NbRh on Si(111)
functional: ML-DFT-r2SCAN
interfacial energy per unit area (γ_int): -0.69 J/m^2

WIr on InGaP₂(001)
functional: ML-DFT-r2SCAN
interfacial energy per unit area (γ_int): 0.87 J/m^2

PdSi on diamond(001)
functional: ML-DFT-r2SCAN
interfacial energy per unit area (γ_int): 3.91 J/m^2

MoNi₃ on InP(001)
functional: ML-DFT-r2SCAN
interfacial energy per unit area (γ_int): 0.20 J/m^2

RhBi on β-Ga2O3(100)
functional: ML-DFT-r2SCAN
interfacial energy per unit area (γ_int): 1.12 J/m^2

TaRh3 on CdTe(110)
functional: ML-DFT-r2SCAN
interfacial energy per unit area (γ_int): 1.19 J/m^2

Hf₂Si on H-terminated diamond(001)
functional: ML-DFT-r2SCAN
interfacial energy per unit area (γ_int): 2.34 J/m^2

Pd₂B on diamond(001)
functional: ML-DFT-r2SCAN
interfacial energy per unit area (γ_int): 4.12 J/m^2

IrGe on CdS(000-1)
functional: ML-DFT-r2SCAN
interfacial energy per unit area (γ_int): 1.06 J/m^2

ScNi on α-Ga₂O₃(0001)
functional: ML-DFT-r2SCAN
interfacial energy per unit area (γ_int): -4.85 J/m^2

ZrC on 4H-SiC(0001)
functional: ML-DFT-r2SCAN
interfacial energy per unit area (γ_int): 1.90 J/m^2

V₂H on ZnO(0001)
functional: ML-DFT-r2SCAN
interfacial energy per unit area (γ_int): -2.18 J/m^2

Hf₅Sn₃ on O-terminated diamond(001)
functional: ML-DFT-r2SCAN
interfacial energy per unit area (γ_int): -4.75 J/m^2

WP2 on CdTe(001)
functional: ML-DFT-r2SCAN
interfacial energy per unit area (γ_int): 1.52 J/m^2

PdZn on AlGaN₂(101̄0)
functional: ML-DFT-r2SCAN
interfacial energy per unit area (γ_int): 2.03 J/m^2

Pb on AlSb(001)
functional: ML-DFT-r2SCAN
interfacial energy per unit area (γ_int): 0.48 J/m^2

TaGe₂ on GaAs(110)
functional: ML-DFT-r2SCAN
interfacial energy per unit area (γ_int): 1.15 J/m^2

Pt₃Sn on 3C-SiC(001)
functional: ML-DFT-r2SCAN
interfacial energy per unit area (γ_int): 0.22 J/m^2

Mg₂Cu on F-terminated diamond(111)
functional: ML-DFT-r2SCAN
interfacial energy per unit area (γ_int): -4.97 J/m^2

NbPt₂ on InAlP₂(001)
functional: ML-DFT-r2SCAN
interfacial energy per unit area (γ_int): 0.76 J/m^2

VPd₃ on GaAs(001)
functional: ML-DFT-r2SCAN
interfacial energy per unit area (γ_int): 0.32 J/m^2

PdZn on AlGaAs2(110)
functional: ML-DFT-r2SCAN
interfacial energy per unit area (γ_int): 0.93 J/m^2

Al on ZnO(000-1)
functional: ML-DFT-r2SCAN
interfacial energy per unit area (γ_int): -5.69 J/m^2

Pd₃Pb on Si(111), with segregated Al
functional: ML-DFT-r2SCAN
interfacial energy per unit area (γ_int): -0.59 J/m^2